Crystal, Theory, Rigid work of separation [J m⁻²]
monolayer GaS on Os(10-10), ML-r²SCAN+rVV10, 1.32
single-layer molybdenum disulfide in contact with iron(110), ML-r²SCAN+rVV10, 1.63
single-layer WSSe (S side down) in contact with cobalt(0001), ML-r²SCAN+rVV10, 1.12
single-layer zirconium diselenide in contact with bismuth(01-12), ML-r²SCAN+rVV10, 0.37
monolayer ZrS2 on IrTe2, ML-r²SCAN+rVV10, 0.28
monolayer PtS2 on VSe2, ML-r²SCAN+rVV10, 0.30
single-layer gallium telluride in contact with titanium(10-11), ML-r²SCAN+rVV10, 3.16
single-layer molybdenum ditelluride in contact with 1T-TaS2, ML-r²SCAN+rVV10, 0.34